Q: What does ML-r²SCAN+rVV10 give for amorphous N59Al24Hf17 oxynitride with 17% N (remark: a learned potential made the glass)?
A: The mass density is 4.50 g/cc.

Q: What does ML-HSE06 on a learned potential's paths give for lithium vacancy (Va_Li) diffusion in ordered LiTa0.75Nb0.25O3 (#146) (ion charge: 1, path: the easiest)?
A: The Em is 1.27 eV.